Estimated by a model fitted to DFT

1. C2/m NbTe2(20-1) on P63/mmc Zn(10-10): ML-estimated r2SCAN+rVV10 work of separation 0.55 J/m²